Values estimated by a neural network for real and hypothetical materials (not calculations)

Ho3GaS2 (Immm)
functional: ML-HSE06 hybrid DFT
remark: 4f levels left out
predicted band gap: 0.00 eV

BeSiN2 (#92), H_i
functional: an ML model of the study of a defect (r2SCAN, against HSE06's band edges)
remark: further charges may be stable
defect's formation energy in mid-gap, under the growth that favours it: 2.30 eV

a-(SnO2)0.795(In2O3)0.145(Ta2O5)0.06
functional: ML-r2SCAN with HSE06's shift
remark: a learned potential made the glass; this method failed a lab check
predicted Tauc gap: 2.64 eV

(01-12) VFeO2 surface (#166)
functional: ML-r2SCAN meta-GGA
surface energy: 1.09 J/m²

tetragonal CdZnTe2(100) [zincblende (110)] covered by cubic ErAuSn(110), fit 2
functional: ML-r2SCAN+rVV10 with HSE06 band edges
remark: 4f levels left out
valence offset (film less substrate): 1.33 eV

BaFe2P2O8 (#1)
functional: ML-HSE06 hybrid DFT
electronic permittivity: 3.03

TaInSrBaO6 (#146)
functional: ML-HSE06 hybrid DFT
predicted band gap: 5.69 eV

Ag2MgSiTe2Se2 (C2)
functional: ML-HSE06+D3
predicted band gap: 1.76 eV